These calculated values have been blurred a little, so none is exact.

The short answer is that the approximate HSE06 transition level below conduction band (+2/0) for a defect pair of a P-site vacancy and a Si-for-Ga substitution in cubic gallium phosphide (remark: Si_Ga–v_P can rearrange into a lower defect) is 1.46 eV.
For the transition level below conduction band (+2/0) for a defect pair of H in an interstitial position and H in an interstitial position in wurtzite gallium nitride (P63mc, no. 186), the approximate HSE06 value is 1.76 eV.
With the approximate HSE06 functional, the transition level below conduction band (+5/+1) for a defect pair of a Ge-for-Ga substitution and a C-for-O substitution in beta-gallium(III) oxide (remark: C_O–Ge_Ga(+5) may not be converged; the host may rearrange around C_O–Ge_Ga(+5)) works out to 2.37 eV.
For interstitial F in diamond cubic Si (Fd-3m), we find the approximate HSE06 transition level below conduction band (+1/-1) to be 0.7 eV.
As for a defect pair of a Sn-for-Ga substitution and a Sn-for-Ga substitution in wurtzite gallium nitride (P63mc, no. 186) (remark: at or just beyond a band edge in HSE06), the transition level below conduction band (+1/0) with approximate HSE06 comes out at about 0.03 eV.
Next is Ga on As's site next to Se on As's site in zinc-blende GaAs (F-43m), where approximate HSE06 puts the transition level below conduction band (+1/0) at about 1.5 eV.
Property: transition level below conduction band (+2/+1); system: a defect pair of a Ta-for-Hf substitution and a Mg-for-Hf substitution in ordered Hf0.5Zr0.5O2 (Pc, no. 7, ordered mixed crystal) (remark: the host may rearrange around Mg_Hf–Ta_Hf(+2); the host may rearrange around Mg_Hf–Ta_Hf(+1)); approximate HSE06 value: 4.98 eV.
